These calculated values have been blurred a little, so none is exact

α-quartz SiO2 (P3221), C on Si's site next to Zr on Si's site / approximate HSE06 / pair binding energy at total charge +1 0.86 eV